Estimates for ideal, clean interfaces

Within ML-predicted r2SCAN+rVV10, the I4/mcm TiSb₂(112)/Fm-3m Pt(111) interface is found to have an ideal work of separation of 3.26 J m⁻². Within ML-predicted r2SCAN+rVV10, the I4/mcm CuAl₂(110)/P6₃/mmc Tm(10-11) interface is found to have an ideal work of separation of 2.92 J m⁻². Within ML-predicted r2SCAN+rVV10, the P6₃/m Nb₃S₄(10-10)/Pnma Ca₂Sn(100) interface (remark: this method failed a lab check: work of separation) is found to have an ideal work of separation of 1.76 J m⁻². the P-6m2 MoP(10-10)/Cmcm TaB(111) interface was studied in ML-predicted r2SCAN+rVV10, where its ideal work of separation equals 3.54 J m⁻². Within ML-predicted r2SCAN+rVV10, Fm-3m Pd(100) on P212121 BaGeO3(001) (remark: this method failed a lab check: work of separation) is found to have an ideal work of separation of 0.96 J m⁻². Within ML-predicted r2SCAN+rVV10, P-6m2 MoC(10-10) on Fd-3m Mg2GeO4(110) (remark: this method failed a lab check: work of separation) is found to have an ideal work of separation of 1.33 J m⁻². the P6₃/mcm Hf₅Ge₃(10-10)/Fm-3m Th(111) interface was studied in ML-predicted r2SCAN+rVV10, where its ideal work of separation equals 2.96 J m⁻². Cmcm Pd3S(001) on I4/mmm In(110) was studied in ML-predicted r2SCAN+rVV10, where its ideal work of separation equals 2.62 J m⁻². P63/mmc Os(0001) on R-3m RbSmO2(10-14) was studied in ML-predicted r2SCAN+rVV10 (remark: this method failed a lab check: work of separation), where its ideal work of separation equals 1.21 J m⁻². the Fm-3m LaSe(100)/P6₃/mmc Lu(10-10) interface was studied in ML-predicted r2SCAN+rVV10, where its ideal work of separation equals 1.46 J m⁻². Within ML-predicted r2SCAN+rVV10, Zr(0001)/molybdenum disilicide-type MoSi₂(110) (remark: this method has passed no lab check, and failed one on pairs that react) is found to have an ideal work of separation of 3.99 J m⁻². the P6₃mc Ru₇B₃(11-20)/P4₂/mnm RuO₂(110) interface was studied in ML-predicted r2SCAN+rVV10, where its ideal work of separation equals 2.85 J m⁻². the P-3m1 SrMg₂As₂(10-11)/Pnma BaI₂(001) interface was studied in ML-predicted r2SCAN+rVV10, where its ideal work of separation equals 0.33 J m⁻². the Pm-3m HoHg(111)/P4₂/mnm CoGa₃(111) interface was studied in ML-predicted r2SCAN+rVV10, where its ideal work of separation equals 2.67 J m⁻². the Fm-3m Pb(100)/P-3m1 La₂O₂S(01-11) interface was studied in ML-predicted r2SCAN+rVV10 (remark: this method failed a lab check: work of separation), where its ideal work of separation equals 0.46 J m⁻². Within ML-predicted r2SCAN+rVV10, Cu(001)/MnP-type PtSi(210) (remark: this method has passed no lab check, and failed one on pairs that react) is found to have an ideal work of separation of 2.65 J m⁻².